# Machine-learning estimates for materials that may not exist (not calculations)

ML-HSE06 + SOC gives In0.6875Al0.1875Ga0.125As0.6875P0.3125/MgS0.375Se0.625 on Zn0.625Cd0.375Se(001) (remark: this method failed a lab check) a conduction band offset Ec(MgS0.375Se0.625) − Ec(In0.6875Al0.1875Ga0.125As0.6875P0.3125) of 0.73 eV.
ML-HSE06 + SOC predicts that an In0.4375Al0.1875Ga0.375As0.5Sb0.5/Al0.125In0.875As heterostructure grown on Al0.0625Ga0.9375Sb(001) (remark: this method failed a lab check) has a conduction band offset Ec(In0.875Al0.125As) − Ec(In0.4375Al0.1875Ga0.375As0.5Sb0.5) of -0.41 eV.
ML-HSE06 + SOC gives a CdTe/Hg0.375Cd0.3125Mg0.3125Te heterostructure grown on In0.375Al0.625Sb(110) (remark: this method failed a lab check) a conduction band offset Ec(Hg0.375Cd0.3125Mg0.3125Te) − Ec(CdTe) of -0.22 eV.
ML-HSE06 + SOC predicts that Zn0.75Mg0.25S0.8125Te0.1875/In0.25Ga0.75As0.25Sb0.75 on InP(001) (remark: this method failed a lab check) has a conduction band offset Ec(In0.25Ga0.75As0.25Sb0.75) − Ec(Zn0.75Mg0.25S0.8125Te0.1875) of -0.18 eV.
ML-HSE06 + SOC gives an InP0.5As0.5/InSb heterostructure grown on InP(110) (remark: this method failed a lab check) a conduction band offset Ec(InSb) − Ec(InAs0.5P0.5) of 0.19 eV.
ML-HSE06 + SOC predicts that an InP0.9375As0.0625/Al0.375In0.625Sb heterostructure grown on GaSb(001) (remark: this method failed a lab check) has a conduction band offset Ec(In0.625Al0.375Sb) − Ec(InAs0.0625P0.9375) of 0.78 eV.
ML-HSE06 + SOC gives a GaP0.25As0.75/Si0.09375Ge0.875Sn0.03125 heterostructure grown on AlP0.75Sb0.25(110) (remark: this method failed a lab check) a conduction band offset Ec(Si0.09375Ge0.875Sn0.03125) − Ec(GaAs0.75P0.25) of -0.18 eV.
ML-HSE06 + SOC predicts that In0.5Al0.125Ga0.375As0.6875P0.3125/In0.375Ga0.625As on GaAs(001) (remark: this method failed a lab check) has a conduction band offset Ec(In0.375Ga0.625As) − Ec(In0.5Al0.125Ga0.375As0.6875P0.3125) of -0.23 eV.
ML-HSE06 + SOC gives a Ge0.90625Si0.09375/Al0.75Ga0.25As0.875P0.125 heterostructure grown on GaAs(110) (remark: this method failed a lab check) a conduction band offset Ec(Al0.75Ga0.25As0.875P0.125) − Ec(Si0.09375Ge0.90625) of 0.13 eV.
ML-HSE06 + SOC gives GaSb/Hg0.4375Cd0.5625S0.6875Te0.3125 on InP(001) (remark: this method failed a lab check) a conduction band offset Ec(Hg0.4375Cd0.5625S0.6875Te0.3125) − Ec(GaSb) of -1.08 eV.
ML-HSE06 + SOC predicts that an In0.25Al0.1875Ga0.5625As/GaSb0.6875As0.3125 heterostructure grown on GaSb(001) (remark: this method failed a lab check) has a conduction band offset Ec(GaAs0.3125Sb0.6875) − Ec(In0.25Al0.1875Ga0.5625As) of 0.25 eV.
ML-HSE06 + SOC gives an Al0.1875In0.8125P/GaSb0.375As0.625 heterostructure grown on GaAs(110) (remark: this method failed a lab check) a conduction band offset Ec(GaAs0.625Sb0.375) − Ec(In0.8125Al0.1875P) of 0.00 eV.
ML-HSE06 + SOC predicts that a GaP0.125As0.875/Zn0.6875Mg0.3125S0.3125Se0.6875 heterostructure grown on GaAs(110) (remark: this method failed a lab check) has a conduction band offset Ec(Zn0.6875Mg0.3125S0.3125Se0.6875) − Ec(GaAs0.875P0.125) of 0.08 eV.
ML-HSE06 + SOC predicts that Al0.5Ga0.5Sb0.3125P0.6875/Al0.25Ga0.75As on InP(001) (remark: this method failed a lab check) has a conduction band offset Ec(Al0.25Ga0.75As) − Ec(Al0.5Ga0.5Sb0.3125P0.6875) of -0.15 eV.
ML-HSE06 + SOC predicts that GaAs0.5Sb0.5/AlAs0.875P0.125 on GaAs(001) (remark: this method failed a lab check) has a conduction band offset Ec(AlAs0.875P0.125) − Ec(GaAs0.5Sb0.5) of -0.18 eV.
ML-HSE06 + SOC predicts that GaSb/In0.5Al0.1875Ga0.3125As0.8125Sb0.1875 on GaSb(001) (remark: this method failed a lab check) has a conduction band offset Ec(In0.5Al0.1875Ga0.3125As0.8125Sb0.1875) − Ec(GaSb) of -0.58 eV.
ML-HSE06 + SOC gives a MgTe/Ga0.125Al0.875N heterostructure grown on GaN(0001) (remark: this method failed a lab check) a conduction band offset Ec(Al0.875Ga0.125N) − Ec(MgTe) of 0.44 eV.
ML-HSE06 + SOC gives InAs0.9375Sb0.0625/In0.8125Al0.1875As on GaP0.6875Sb0.3125(001) (remark: this method failed a lab check) a conduction band offset Ec(In0.8125Al0.1875As) − Ec(InAs0.9375Sb0.0625) of 0.30 eV.
ML-HSE06 + SOC predicts that a MgS0.25Se0.6875Te0.0625/AlSb0.6875P0.3125 heterostructure grown on Hg0.25Cd0.75S0.4375Se0.5625(110) (remark: this method failed a lab check) has a conduction band offset Ec(AlP0.3125Sb0.6875) − Ec(MgS0.25Se0.6875Te0.0625) of 0.12 eV.
ML-HSE06 + SOC gives an In0.625Al0.0625Ga0.3125As0.625P0.375/Ga0.375In0.625P heterostructure grown on InP(001) (remark: this method failed a lab check) a conduction band offset Ec(In0.625Ga0.375P) − Ec(In0.625Al0.0625Ga0.3125As0.625P0.375) of 0.24 eV.
ML-HSE06 + SOC predicts that In0.0625Al0.4375Ga0.5P/GaAs on GaAs(001) (remark: this method failed a lab check) has a conduction band offset Ec(GaAs) − Ec(In0.0625Al0.4375Ga0.5P) of 0.04 eV.
ML-HSE06 + SOC predicts that an Al0.3125In0.6875As/InP0.25As0.75 heterostructure grown on InAs(001) (remark: this method failed a lab check) has a conduction band offset Ec(InAs0.75P0.25) − Ec(In0.6875Al0.3125As) of -0.28 eV.
ML-HSE06 + SOC predicts that Al0.125Ga0.875Sb/AlAs0.0625Sb0.9375 on InAs(001) (remark: this method failed a lab check) has a conduction band offset Ec(AlAs0.0625Sb0.9375) − Ec(Al0.125Ga0.875Sb) of 0.30 eV.
ML-HSE06 + SOC gives a Ge0.90625Si0.09375/Si0.125Ge0.84375Sn0.03125 heterostructure grown on Si(001) (remark: this method failed a lab check) a conduction band offset Ec(Si0.125Ge0.84375Sn0.03125) − Ec(Si0.09375Ge0.90625) of -0.04 eV.